Surrogate-model predictions for real and hypothetical materials (not simulated directly)

ML-r2SCAN with HSE06 band edges predicts that Li_Cd in cubic Cd3BeS4 (No. 215) (in the growth that favours it most) (remark: further charges may be stable) has a midgap formation energy of 0.10 eV.